fcc palladium, N in dilute solid solution by ML-r2SCAN => ΔH$_{sol}$ (elemental solute reference) 1.65 eV